{"formula": "Lu3BO6", "sg": "Cmc2_1", "xc": "ML-r²SCAN", "hydrostatic d coefficient magnitude [pC/N]": 1.30}
{"formula": "Ba3Nb6Ge4O26", "sg": "P-62m", "xc": "ML-r²SCAN", "hydrostatic d coefficient magnitude [pC/N]": 0.23}